Estimated by a model fitted to DFT

ZnO [P6₃mc, No. 186], diffusion of interstitial Ni, wurtzite, 1+ charge state
functional: surrogate hybrid DFT (HSE06)
migration barrier: 0.46 eV

SiC [F-43m, No. 216], migration of the Ba(C)–V(C) pair, 3C, 2+ charge state
functional: estimated hybrid DFT (HSE06)
migration barrier: 5.99 eV

BeO [P63mc], Fe migration by the interstitial mechanism, wurtzite, charge +2
functional: ML-estimated DFT (r2SCAN)
migration barrier: 1.27 eV

TaN [P-6m2], Sc migration by the vacancy mechanism, WC-type, on N's site, paired with a vacancy of N
functional: ML-estimated DFT (r2SCAN)
migration barrier: 5.01 eV

TiC [Fm-3m, No. 225], migration of the Pd(Ti)–V(Ti) pair, rock-salt
functional: ML-estimated DFT (r2SCAN)
migration barrier: 4.77 eV

Al₂O₃ [R-3c, No. 167], diffusion of interstitial Mn, corundum, 2+ charge state
functional: ML-predicted DFT (r2SCAN)
migration barrier: 3.5 eV

HfSiO4 [I41/amd], Se migration by the interstitial mechanism, zircon-type, charge 0
functional: estimated hybrid DFT (HSE06)
migration barrier: 0.39 eV

GaN [P6₃mc, No. 186], diffusion of interstitial As, wurtzite, 5+ charge state
functional: estimated hybrid DFT (HSE06)
migration barrier: 2.11 eV

SrTiO₃ [I4/mcm, No. 140], migration of the F(O)–V(O) pair, tetragonal, 1+ charge state
functional: ML-predicted DFT (r2SCAN)
migration barrier: 1.9 eV

Ni [Fm-3m], Pt migration by the vacancy mechanism, fcc, on Ni's site, paired with a vacancy of Ni
functional: ML-predicted DFT (r2SCAN)
migration barrier: 1.42 eV

CdTe [F-43m], Mn migration by the interstitial mechanism, zinc-blende, charge +1
functional: ML-estimated DFT (r2SCAN)
migration barrier: 0.45 eV

Si₂N₂O [Cmc2₁, No. 36], diffusion of interstitial Ta, orthorhombic, 1+ charge state
functional: ML-estimated DFT (r2SCAN)
migration barrier: 0.88 eV

WSe₂ [P6₃/mmc, No. 194], diffusion of interstitial Lu, bulk 2H, 3+ charge state
functional: ML-DFT (r2SCAN)
migration barrier: 1.56 eV

SnO [P4/nmm], Mo migration by the interstitial mechanism, tetragonal, charge +3
functional: ML-predicted DFT (r2SCAN)
migration barrier: 1.18 eV